Machine-learning estimates

a-Si$_9$Ge$_7$Te$_{78}$Sb$_6$ by ML-r2SCAN with HSE06's shift (remark: a learned potential made the glass; this method failed a lab check) → estimated optical band gap E$_g$ from the Tauc plot 0.7 eV
amorphous Si58Cu31Zn11 oxide by ML-r2SCAN with HSE06's shift (remark: a learned potential made the glass; this method failed a lab check) → estimated optical band gap E$_g$ from the Tauc plot 4.4 eV
amorphous 62.6Al$_2$O$_3$–30.9SiO$_2$–6.5CaO (mol%) by ML-r2SCAN with HSE06's shift (remark: a learned potential made the glass; this method failed a lab check) → estimated optical band gap E$_g$ from the Tauc plot 5.8 eV
amorphous 57Ta$_2$O$_5$–37Al$_2$O$_3$–6Bi$_2$O$_3$ (mol%) by ML-r2SCAN with HSE06's shift (remark: a learned potential made the glass; this method failed a lab check) → estimated optical band gap E$_g$ from the Tauc plot 4.7 eV
amorphous Si60Hf24Zr12B4 oxynitride with 45% N by ML-r2SCAN with HSE06's shift (remark: a learned potential made the glass; this method failed a lab check) → estimated optical band gap E$_g$ from the Tauc plot 3.8 eV
amorphous Sn52Bi27Zn21 oxide by ML-r2SCAN with HSE06's shift (remark: a learned potential made the glass; this method failed a lab check) → estimated optical band gap E$_g$ from the Tauc plot 2.9 eV
a-Si$_{0.73}$Zr$_{0.27}$O$_{0.918}$N$_{0.721}$ by ML-r2SCAN with HSE06's shift (remark: a learned potential made the glass; this method failed a lab check) → estimated optical band gap E$_g$ from the Tauc plot 3.8 eV
amorphous 94Al$_2$O$_3$–6Ta$_2$O$_5$ (mol%) by ML-r2SCAN with HSE06's shift (remark: a learned potential made the glass; this method failed a lab check) → estimated optical band gap E$_g$ from the Tauc plot 5.5 eV
a-As$_{19}$P$_{20}$Sb$_{10}$S$_{51}$ by ML-r2SCAN with HSE06's shift (remark: a learned potential made the glass; this method failed a lab check) → estimated optical band gap E$_g$ from the Tauc plot 1.8 eV
a-Si$_{0.91}$Al$_{0.09}$O$_{1.303}$N$_{0.434}$ by ML-r2SCAN with HSE06's shift (remark: a learned potential made the glass; this method failed a lab check) → estimated optical band gap E$_g$ from the Tauc plot 5.7 eV
amorphous Si69Ge31 oxide by ML-r2SCAN with HSE06's shift (remark: a learned potential made the glass; this method failed a lab check) → estimated optical band gap E$_g$ from the Tauc plot 5.9 eV
amorphous La95Hf5 oxynitride with 16% N by ML-r2SCAN with HSE06's shift (remark: a learned potential made the glass; this method failed a lab check) → estimated optical band gap E$_g$ from the Tauc plot 3.2 eV
amorphous 66.3SiO$_2$–28.4MgO–5.3Y$_2$O$_3$ (mol%) by ML-r2SCAN with HSE06's shift (remark: a learned potential made the glass; this method failed a lab check) → estimated optical band gap E$_g$ from the Tauc plot 6.4 eV
amorphous 53.9HfO$_2$–19.8Al$_2$O$_3$–26.3ZrO$_2$ (mol%) by ML-r2SCAN with HSE06's shift (remark: a learned potential made the glass; this method failed a lab check) → estimated optical band gap E$_g$ from the Tauc plot 5.4 eV
a-TeO$_{0.8}$N$_{0.8}$ by ML-r2SCAN with HSE06's shift (remark: a learned potential made the glass; this method failed a lab check) → estimated optical band gap E$_g$ from the Tauc plot 2.4 eV
amorphous S4Ge3As93 by ML-r2SCAN with HSE06's shift (remark: a learned potential made the glass; this method failed a lab check) → estimated optical band gap E$_g$ from the Tauc plot 0.9 eV
amorphous 63.9Ga$_2$O$_3$–36.1TiO$_2$ (mol%) by ML-r2SCAN with HSE06's shift (remark: a learned potential made the glass; this method failed a lab check) → estimated optical band gap E$_g$ from the Tauc plot 4.2 eV
amorphous 37.6In$_2$O$_3$–40SiO$_2$–14.4Ga$_2$O$_3$–8Ta$_2$O$_5$ (mol%) by ML-r2SCAN with HSE06's shift (remark: a learned potential made the glass; this method failed a lab check) → estimated optical band gap E$_g$ from the Tauc plot 3.6 eV
a-Sn$_{16}$Se$_{38}$Te$_{46}$ by ML-r2SCAN with HSE06's shift (remark: a learned potential made the glass; this method failed a lab check) → estimated optical band gap E$_g$ from the Tauc plot 0.7 eV
a-Sb$_{19}$Ge$_9$Te$_{72}$ by ML-r2SCAN with HSE06's shift (remark: a learned potential made the glass; this method failed a lab check) → estimated optical band gap E$_g$ from the Tauc plot 0.5 eV
amorphous 60Ta$_2$O$_5$–40HfO$_2$ (mol%) by ML-r2SCAN with HSE06's shift (remark: a learned potential made the glass; this method failed a lab check) → estimated optical band gap E$_g$ from the Tauc plot 4.7 eV
amorphous Al80Ti20 oxide by ML-r2SCAN with HSE06's shift (remark: a learned potential made the glass; this method failed a lab check) → estimated optical band gap E$_g$ from the Tauc plot 4.3 eV
a-Y$_{23}$Te$_{40}$Sb$_{37}$ by ML-r2SCAN with HSE06's shift (remark: a learned potential made the glass; this method failed a lab check) → estimated optical band gap E$_g$ from the Tauc plot 1.0 eV
amorphous Ta24As21Te55 by ML-r2SCAN with HSE06's shift (remark: a learned potential made the glass; this method failed a lab check) → estimated optical band gap E$_g$ from the Tauc plot 1.1 eV
amorphous 36.1La$_2$O$_3$–31.6ZrO$_2$–14.3Y$_2$O$_3$–18SrO (mol%) by ML-r2SCAN with HSE06's shift (remark: a learned potential made the glass; this method failed a lab check) → estimated optical band gap E$_g$ from the Tauc plot 5.1 eV
amorphous 73.5Al$_2$O$_3$–23HfO$_2$–3.5Na$_2$O (mol%) by ML-r2SCAN with HSE06's shift (remark: a learned potential made the glass; this method failed a lab check) → estimated optical band gap E$_g$ from the Tauc plot 5.9 eV
amorphous 47.1Nb$_2$O$_5$–30.9SiO$_2$–22.1TiO$_2$ (mol%) by ML-r2SCAN with HSE06's shift (remark: a learned potential made the glass; this method failed a lab check) → estimated optical band gap E$_g$ from the Tauc plot 4.3 eV
amorphous Si91Fe9 oxynitride with 79% N by ML-r2SCAN with HSE06's shift (remark: a learned potential made the glass; this method failed a lab check) → estimated optical band gap E$_g$ from the Tauc plot 4.0 eV
a-Ge$_{28}$S$_{44}$P$_{28}$ by ML-r2SCAN with HSE06's shift (remark: a learned potential made the glass; this method failed a lab check) → estimated optical band gap E$_g$ from the Tauc plot 1.6 eV
a-Ge$_{19}$As$_{32}$Te$_{49}$ by ML-r2SCAN with HSE06's shift (remark: a learned potential made the glass; this method failed a lab check) → estimated optical band gap E$_g$ from the Tauc plot 0.7 eV
amorphous Al97Y3 oxide by ML-r2SCAN with HSE06's shift (remark: a learned potential made the glass; this method failed a lab check) → estimated optical band gap E$_g$ from the Tauc plot 5.6 eV
amorphous 65.2MgO–18.2SrO–7Nb$_2$O$_5$–9.6TiO$_2$ (mol%) by ML-r2SCAN with HSE06's shift (remark: a learned potential made the glass; this method failed a lab check) → estimated optical band gap E$_g$ from the Tauc plot 4.6 eV